# Learned estimates of DFT results for possibly hypothetical materials

* BeCo/6H-SiC(0001): ML-r2SCAN meta-GGA interfacial energy per unit area (γ$_{int}$) 1.1 J/m²
* Pt$_{7}$Cu/CdS(0001): ML-r2SCAN meta-GGA interfacial energy per unit area (γ$_{int}$) 0.8 J/m²
* HfRh3 on β-Ga2O3(010): ML-r2SCAN meta-GGA interfacial energy per unit area (γ$_{int}$) 1.0 J/m²
* Ti$_{2}$Ga/ZnO(10$\bar{1}$0): ML-r2SCAN meta-GGA interfacial energy per unit area (γ$_{int}$) -2.1 J/m²
* PtGe/CdTe(001): ML-r2SCAN meta-GGA interfacial energy per unit area (γ$_{int}$) 0.8 J/m²
* Ta/InGaAs$_{2}$(110): ML-r2SCAN meta-GGA interfacial energy per unit area (γ$_{int}$) 0.3 J/m²
* VCoSi/β-Ga$_{2}$O$_{3}$($\bar{2}$01): ML-r2SCAN meta-GGA interfacial energy per unit area (γ$_{int}$) 1.0 J/m²
* ZrGa2 on InAs(001): ML-r2SCAN meta-GGA interfacial energy per unit area (γ$_{int}$) 0.5 J/m²